Rough figures, taken from calculations and perturbed at random.

For the complex binding energy (positive if bound) for neutral pair from neutral constituents of Al on Si's site next to interstitial Cu in alpha-quartz SiO2 (P3221), approximate HSE06 yields 7.01 eV.
The predicted complex binding energy (positive if bound) for neutral pair from neutral constituents for the Al–C complex (Al_Si–Cᵢ) in 4H-SiC, using approximate HSE06, is about 1.90 eV.
Result for C on Si's site next to P on Ge's site in zinc-blende SiGe (F-43m, an ordered alloy) (remark: C_Si–P_Ge(0) can rearrange into a lower defect; C_Si(0) can rearrange into a lower defect), approximate HSE06 level, complex binding energy (positive if bound) for neutral pair from neutral constituents: -0.01 eV.
If approximate HSE06 is used for Li on Ga's site next to Sc on Ga's site in wurtzite GaN (P63mc), the resulting complex binding energy (positive if bound) for neutral pair from neutral constituents is about 0.38 eV.
For the Mn–N complex (Mn_Ga–Nᵢ) in wurtzite GaN (P6₃mc), the complex binding energy (positive if bound) for neutral pair from neutral constituents at the approximate HSE06 level of theory is 1.76 eV.
When the Zn–H complex (Zn_Cu–Hᵢ) in cubic copper oxide Cu₂O (Pn3̄m) is treated with approximate HSE06, the complex binding energy (positive if bound) for neutral pair from neutral constituents is about 1.35 eV.
